Estimated by a model fitted to DFT

According to ML-HSE06, a Ni interstitial beside Sc at an Al site in wurtzite AlN (remark: shallow levels aren't counted) has a 0/-1 level below the conduction band minimum of 0.3 eV.